Estimated by a model fitted to DFT

Sn(100)/YSi(111) (CrB type) by surrogate r2SCAN+rVV10 (remark: this method has passed no lab check, and failed one on pairs that react) → work of separation 1.5 J/m²
tetragonal Ba<sub>2</sub>CaWO<sub>6</sub>(001) on a cubic ScNiBi(100) substrate by surrogate r2SCAN+rVV10 → work of separation 1.6 J/m²
Cmcm ZrSi2(010) on P-3m1 Co2AlSi2(01-11) by surrogate r2SCAN+rVV10 → work of separation 3.2 J/m²
fcc Pb(111) on a monoclinic Nb<sub>2</sub>Se(100) substrate by surrogate r2SCAN+rVV10 → work of separation 1.3 J/m²
Cmcm VB(010) on P-4m2 AlInAs2(001) [zincblende (100)] by surrogate r2SCAN+rVV10 (remark: this method failed a lab check: work of separation) → work of separation 2.3 J/m²
I-4 ZnAl2Te4(100) on P4/nmm CaHBr(001) by surrogate r2SCAN+rVV10 → work of separation 0.1 J/m²
cubic VN(100) on a hexagonal V<sub>2</sub>AlC(0001) substrate by surrogate r2SCAN+rVV10 → work of separation 4.1 J/m²
α-SnWO<sub>4</sub>(010) on a tetragonal AgInSe<sub>2</sub>(101) substrate by surrogate r2SCAN+rVV10 → work of separation 0.4 J/m²
cubic LuRh<sub>2</sub>(110) on a cubic InSb(110) substrate by surrogate r2SCAN+rVV10 (remark: this method failed a lab check: work of separation) → work of separation 2.4 J/m²
trigonal IrGe<sub>4</sub>(0001) on a cubic Ir(111) substrate by surrogate r2SCAN+rVV10 → work of separation 3.6 J/m²
hexagonal Mg(0001) on a hexagonal Pd<sub>2</sub>Ge(10-10) substrate by surrogate r2SCAN+rVV10 → work of separation 2.4 J/m²
P-62m Yb3Si5(10-11) on P63/mmc Nb2GaC(0001) by surrogate r2SCAN+rVV10 → work of separation 3.4 J/m²
fluorite-type DyH<sub>2</sub>(110) on an orthorhombic Cu<sub>3</sub>Ge(100) substrate by surrogate r2SCAN+rVV10 → work of separation 1.7 J/m²
B2 PrMg(110) on an orthorhombic LaFeO<sub>3</sub>(100) substrate by surrogate r2SCAN+rVV10 (remark: this method failed a lab check: work of separation) → work of separation 2.5 J/m²
I4/mcm W2B(101) on P42/mnm CrO2(101) by surrogate r2SCAN+rVV10 → work of separation 3.5 J/m²
WC-type MoP(10-10) on a tetragonal NdOBr(001) substrate by surrogate r2SCAN+rVV10 (remark: this method failed a lab check: work of separation) → work of separation 0.3 J/m²
rutile IrO<sub>2</sub>(110) on an AlB2-type YSi<sub>2</sub>(10-10) substrate by surrogate r2SCAN+rVV10 → work of separation 3.4 J/m²
hexagonal Zr(0001) on an orthorhombic Ca<sub>3</sub>SiO(110) substrate by surrogate r2SCAN+rVV10 (remark: this method failed a lab check: work of separation) → work of separation 1.7 J/m²
cubic TiRu(110) on a monoclinic Ga<sub>2</sub>O<sub>3</sub>(100) substrate by surrogate r2SCAN+rVV10 (remark: this method failed a lab check: work of separation) → work of separation 1.8 J/m²
cubic TiRu(100) on a hexagonal Pd<sub>2</sub>Ge(10-10) substrate by surrogate r2SCAN+rVV10 → work of separation 4.2 J/m²
cubic ZrMo<sub>2</sub>(100) on a cubic ScSe(100) substrate by surrogate r2SCAN+rVV10 → work of separation 2.6 J/m²
L21 Co<sub>2</sub>FeAl(111) on a tetragonal NbAs(001) substrate by surrogate r2SCAN+rVV10 → work of separation 5 J/m²
Pm-3m ZrRu(100) on Cmcm TaB(010) by surrogate r2SCAN+rVV10 → work of separation 7.4 J/m²
tetragonal Cu<sub>2</sub>S(101) on a tetragonal InGaP<sub>2</sub>(100) [zincblende (110)] substrate by surrogate r2SCAN+rVV10 → work of separation 0.8 J/m²